Values estimated by a neural network for known or invented materials (not first-principles results)

ZnRh3Au4 (space group #139) by ML-r2SCAN => v_F,rms 3.54 ×10⁵ m/s